Approximate values from a learned model for real and hypothetical materials

Na$_{2}$CuH$_{4}$ [Pnma] was studied in ML-r2SCAN, where its predicted bandgap energy equals 0.53 eV.

K$_{2}$SnP$_{2}$S$_{6}$ [P-3] was studied in ML-r²SCAN and r²SCAN+rVV10, where its high-frequency dielectric constant equals 5.29.

Within ML-r2SCAN, SrZnHf2O6 [Pmn21] is found to have a modulus of elasticity in shear of 91 GPa.

beta-Ag$_{2}$HgI$_{4}$ was studied in ML-r²SCAN and r²SCAN+rVV10, where its static dielectric constant ε$_{0}$ equals 8.7.

SrZr2Ag2F12 [P1] was studied in ML-r²SCANh (remark: without LO-TO splitting), where its highest-frequency Γ mode without LO–TO splitting equals 583 cm^-1.

Within ML-r²SCAN+rVV10, Ru(0001) on a PdSi(011) substrate (remark: this method failed a lab check) is found to have a separation work of 3.82 J/m2.

W(110) on LiYF4(112) (scheelite structure) was studied in ML-r²SCAN+rVV10 with HSE06 band edges, where its barrier height Φ$_{Bn}$ equals 3.92 eV.

Ba$_{4}$As$_{2}$ClF [R-3m] was studied in ML-r2SCAN, where its effective mass (holes) equals 2.80 m0.